Rough figures, taken from calculations and perturbed at random.

Property: Schottky barrier to the conduction band; system: InAs(001) covered by NbGa3 (remark: this method failed its lab check); approximate r2SCAN with HSE06 band edges value: about -0.3 eV.
The Schottky barrier to the conduction band for Si(111) covered by TiRh3 (remark: this method failed its lab check), according to approximate r2SCAN with HSE06 band edges, is 0.81 eV.
Note on the ZnTiO3(10−14)/CuAu(101) interface: Schottky barrier to the conduction band with approximate r2SCAN+rVV10 with HSE06 band edges is 1.56 eV.
Next is monolayer HfSe2 on TiN(110) (remark: this method failed a lab check: a barrier's change between two contacts, against spectra), where approximate r2SCAN+rVV10 with HSE06 band edges puts the Schottky barrier to the conduction band at about 0.0 eV.
The Schottky barrier to the conduction band obtained with approximate r2SCAN+rVV10 with HSE06 band edges for P2_12_12_1 Ag2GeO3(001) contacted by Pm-3m LiTl(110) (remark: this method failed a lab check: a barrier's change between two metals on one substrate) is about -0.10 eV.
